Estimates from a network trained on simulations for real and hypothetical materials (not calculations)

Calculations on the a-SiO₂/a-HfO₂ interface with B–V oxide interlayer (cation ratio 50:50) with ML-r2SCAN meta-GGA (remark: a learned potential made the glass; this method failed a lab check; the HfO2 is largely crystalline) yield a threshold voltage shift of -0.195 V. With ML-r2SCAN meta-GGA, we obtain for the a-SiO₂/a-HfO₂ interface with Li–Th oxide interlayer (cation ratio 75:25) (remark: a learned potential made the glass; this method failed a lab check; the HfO2 is largely crystalline) a threshold voltage shift of -0.838 V.